Rough figures, taken from calculations and perturbed at random

Formula & Symmetry & System & Theory & Remark & Pair binding energy (neutral pair from neutral constituents, positive if bound) [eV] \\
\hline
HfO2 & Pca21 & Al on Hf's site next to Al on Hf's site & approximate DFT-HSE06 & the host may rearrange around Al_Hf–Al_Hf(0) & 1.73 \\